* ZrO2(210) (polar orthorhombic hafnia type) with an Y(0001) overlayer: ML-r2SCAN+rVV10 (remark: this method failed a lab check) work of separation 2.11 J/m2